Rough figures, taken from calculations and perturbed at random

silicon, Ge on Si's site next to a vacancy of Si by approximate HSE06 -> fixed-charge binding energy (q = 0) -0.04 eV